Neural-network predictions for possibly hypothetical materials.

When yttrium carbodiimide (Y₂(CN₂)₃) (space group R-3c) is calculated with ML-r2SCAN, the electronic permittivity is 3.47.
We ran ML-r2SCAN on Hg₂BeO₂(SeO₄) (space group P-1) and found that its electronic permittivity is 3.76.
We ran ML-HSE06 on MgCrSeO₆ (space group P-31c) and found that its electronic permittivity is 4.59.
When HfSiPO₂N₃ (space group P2₁/c) is calculated with ML-HSE06, the electronic permittivity is 4.16.
When Ca3ZnSe4 (space group Pmn21) is calculated with ML-r2SCAN+rVV10 and HSE06, the electronic permittivity is 4.28.
When SnTa(VO₄)₃ (space group R3c) is calculated with ML-HSE06, the electronic permittivity is 3.55.
When K₃LaP₂S₈ (space group P2₁/c) is calculated with ML-r2SCAN, the electronic permittivity is 4.00.
When Y2Rb2Se3S (space group Cm) is calculated with ML-r2SCAN, the electronic permittivity is 4.88.
When PtSnMgO₅ (space group Cc) is calculated with ML-r2SCAN, the electronic permittivity is 5.19.
We ran ML-r2SCAN on ordered CdTe₀.₇₅Se₀.₂₅ (space group Pmm2) and found that its electronic permittivity by r2SCAN is 7.32.
When Ba2HfTe4 (space group Pmm2) is calculated with ML-HSE06, the electronic permittivity is 7.49.
We ran ML-r2SCAN on FrGa₃Se₈Cl₁₂ (space group P1) and found that its electronic permittivity by r2SCAN is 3.49.
We ran ML-r2SCAN and r2SCAN+rVV10 on RaAs₂Te₄ (space group P-1) and found that its electronic permittivity is 12.2.
We ran ML-r2SCAN+U and HSE06 on BiCr₃(GaO₃)₄ (space group R32) and found that its electronic permittivity is 4.70.
We ran ML-HSE06, on the structure from r2SCAN on Ag₃SbS₄ (space group Pbcn) and found that its electronic permittivity in HSE06 is 6.86.
When Mg₆Sn₂Si (space group Immm) is calculated with ML-r2SCAN, the electronic permittivity is 14.5.
We ran ML-HSE06 on LaTeO₃(CO₃) (space group Cmce) and found that its electronic permittivity is 3.46.
When CdPdPt₂O₆ (space group Cmmm) is calculated with ML-HSE06, the electronic permittivity is 7.23.
When CuAlGe2Se6 (space group R3) is calculated with ML-HSE06, the electronic permittivity is 7.67.
When SrZnOTe (space group R3m) is calculated with ML-r2SCANh, the electronic permittivity is 5.13.
We ran ML-HSE06 on Mg₃Hg₃IrWO₆F₆ (space group Cm) and found that its electronic permittivity is 4.29.
We ran ML-r2SCAN and r2SCAN+rVV10 on cesium tetraiodogallate (CsGaI₄) (space group P2₁2₁2₁) and found that its electronic permittivity is 3.58.
When Sr4GeTe2 (space group I-42d) is calculated with ML-r2SCAN, the electronic permittivity is 8.4.
When CaAs₂O₆ (space group P-31m) is calculated with ML-r2SCAN, the electronic permittivity by r2SCAN is 3.33.
When Fr3Ce(PO4)2 (space group P-3m1) is calculated with ML-r2SCAN+U, the electronic permittivity is 2.95.
When Hf(TeO₃)₂ (space group Pa-3) is calculated with ML-HSE06, the electronic permittivity is 3.44.
When AmFe₃(BO₃)₄ (space group R32) is calculated with ML-HSE06, the electronic permittivity is 3.93.
We ran ML-r2SCAN on La₂Y₅InN₈ (space group Immm) and found that its electronic permittivity is 8.8.
We ran ML-r2SCAN on NaLuTi₂O₆ (space group Pmc2₁) and found that its electronic permittivity is 5.36.
We ran ML-r2SCAN on Ta9Ti2In4O32 (space group C2/c) and found that its electronic permittivity is 5.36.
When AlTiNbO6 (space group P42nm) is calculated with ML-HSE06, the electronic permittivity is 4.97.
When Na₆BeZn₂Ge₃Se₁₂ (space group P-1) is calculated with ML-r2SCAN, the electronic permittivity by r2SCAN is 5.21.